Machine-learning estimates, not calculations

| crystal | space group | case | functional | result |
|---|---|---|---|---|
| monoclinic HfO₂ | P2₁/c, No. 14 | Sn–As defect pair (Sn_Hf–As_Hf) | estimated HSE06 | binding energy (positive if they attract) (As_Hf(+1) + Sn_Hf(0) → As_Hf–Sn_Hf(+1)) 0.19 eV |
| corundum (Al₂O₃) | - | Si–Cu defect pair (Si_O–Cu_Al) | surrogate HSE06 | binding energy (positive if they attract) (Cu_Al(-2) + Si_O(-2) → Cu_Al–Si_O(-4)) -0.4 eV |
| beta-Ga₂O₃ | C2/m, No. 12 | Mn–C defect pair (Mnᵢ–Cᵢ) | estimated HSE06 | binding energy (positive if they attract) (C_i(+1) + Mn_i(+2) → C_i–Mn_i(+3)) -0.37 eV |
| GaAs | - | Y–Si defect pair (Y_Ga–Si_As) | estimated HSE06 | binding energy (positive if they attract) (Si_As(-1) + Y_Ga(0) + h⁺ → Si_As–Y_Ga(0)) 0.13 eV |
| rutile GeO₂ | P4₂/mnm, No. 136 | N–Mg defect pair (N_O–Mg_Ge) | ML-predicted HSE06 | binding energy (positive if they attract) (between neutral defects) 1.1 eV |
| diamond cubic Si | Fd-3m | Pd on Si's site next to Pt on Si's site | ML-HSE06 | binding energy (positive if they attract) (Pd_Si(0) + Pt_Si(+1) → Pd_Si–Pt_Si(+1)) 1.1 eV |
| ZnO | - | Y–F defect pair (Y_Zn–F_O) | ML-HSE06 | binding energy (positive if they attract) (F_O(+1) + Y_Zn(+1) → F_O–Y_Zn(+2)) -0.54 eV |
| β-SiC | - | Mg–B defect pair (Mg_C–B_C) | ML-estimated HSE06 | binding energy (positive if they attract) (B_C(0) + Mg_C(+2) → B_C–Mg_C(+2)) 1.27 eV |
| wurtzite GaN | P63mc | In on Ga's site next to a vacancy of N | ML-predicted HSE06 | binding energy (positive if they attract) (Fermi level at mid-gap) 0.57 eV |
| wurtzite AlN | P63mc | Fe on Al's site next to Ge on Al's site | surrogate HSE06 | binding energy (positive if they attract) (Fe_Al(-1) + Ge_Al(+1) → Fe_Al–Ge_Al(0)) 0.62 eV |
| β-Si3N4 | P63/m | As on N's site next to Sn on Si's site | estimated HSE06 | binding energy (positive if they attract) (As_N(+1) + Sn_Si(0) → As_N–Sn_Si(+1)) 0.27 eV |